Compound	Space group	Theory	Minimum plasma frequency [eV]
SrPd3Al2	P6/mmm, hexagonal	ML-r²SCAN	2.83
La2MgCoSn	P4/mmm, tetragonal	ML-r²SCAN	2.85
Zr2IrGa5	Pbam, orthorhombic	ML-r²SCAN	4.05
Ag3HgPt3Au5	P-3m1	ML-r2SCAN+rVV10	5.20
Ag3Ge2Sb3Rh5O2	Cmce, orthorhombic	ML-r²SCAN	1.55
Sr3Os7Zn2	R-3m	ML-r²SCAN	1.70
Sc2Zn3	P4/mmm, tetragonal	ML-r²SCAN	2.81
Sr3Co15Ge9B2	P212121, orthorhombic	ML-r²SCAN	1.07
Mo6Mg3Zn	P4mm, tetragonal	ML-r²SCAN	1.55
Ni3PtSi2	Pmc21, orthorhombic	ML-r²SCAN	3.10
LaTi15Zn3Cu2Mo3	Pmmm, orthorhombic	ML-r²SCAN	1.58
U5Au2Bi	I4/mcm, tetragonal	ML-r²SCAN	1.42
CoSi3Sn3Ge2Au	P4/mmm	ML-r2SCAN+rVV10	3.57
LaIrZnIn	C2/m	ML-r²SCAN	2.65
Ba2Pd3AgMn4	P-4m2, tetragonal	ML-r²SCAN	1.85
Y5RuGa2	Pbam, orthorhombic	ML-r²SCAN	1.80
Sc6GaZn2	P-62m	ML-r²SCAN	1.29
BaMgZnSn2	I-4m2	ML-r²SCAN	1.87
Pt5Nb	Cmmm, orthorhombic	ML-r²SCAN	3.79
Ti4PtZn5	P4/mmm, tetragonal	ML-r²SCAN	2.18
PaU2S6	Immm, orthorhombic	ML-r2SCAN+rVV10	0.41
CaRhPtGa2	P-3m1	ML-r²SCAN	4.01
AgAu2SiSe4	I-4, tetragonal	ML-r²SCAN	2.15
V2MoFe	Pmma, orthorhombic	ML-r²SCAN	4.13